ML estimates for known or invented materials:

1. rhombohedral Ba3(AsS4)2 (No. 166), As_i center, in the growth limit that most favours this defect: ML-r2SCAN with HSE06 band edges (remark: further charges may be stable) formation energy with Fermi level in mid gap 2.0 eV
2. C13H13NOS (Pc), O vacancy, in the growth that favours it most: ML-r2SCAN with HSE06 band edges (remark: further charges may be stable) formation energy with Fermi level in mid gap 0.7 eV
3. Sr4Zr4CSe5S5 (Cmcm), S vacancy, in the growth that favours it most: ML-r2SCAN+rVV10 with HSE06 band edges (remark: further charges may be stable) formation energy with Fermi level in mid gap 0.6 eV
4. orthorhombic Ba2CaAs2 (No. 72), Vac_As center, in the growth limit that most favours this defect: ML-r2SCAN+rVV10 with HSE06 band edges (remark: further charges may be stable) formation energy with Fermi level in mid gap 0.7 eV
5. cubic In3AlP4 (No. 215), B_In center: an ML model of the study of a defect (r2SCAN, against HSE06's band edges) (remark: further charges may be stable) defect's formation energy in mid-gap, under the growth that favours it 1.6 eV
6. cubic NaPrTe2 (No. 227), Ni_Na center, in the growth limit that most favours this defect: ML-r2SCAN+rVV10 with HSE06 band edges (remark: further charges may be stable) formation energy with Fermi level in mid gap 1.2 eV
7. orthorhombic indium orthophosphate (No. 63), Mg_In center, in the growth limit that most favours this defect: ML-r2SCAN with HSE06 band edges (remark: further charges may be stable) formation energy with Fermi level in mid gap 0.5 eV
8. NASICON-type RbSn2(PO4)3, Cr_Sn center, in the growth limit that most favours this defect: ML-r2SCAN with HSE06 band edges (remark: further charges may be stable) formation energy with Fermi level in mid gap 0.7 eV